Estimates, from a fitted model

Table. ML-estimated Poisson's ratio.
GaMg2P2H7O12 0.27
TiC0.8256Hf0.0344N0.1 0.18
hexagonal Ti3Si0.5Sn0.5C2 (#194) 0.20
tetragonal MoSn2 (#139) 0.25
CdTa4O11 0.37
Sr5N3 0.31
As0.16N0.84 0.28
Na0.9K2.1B5SO8 0.26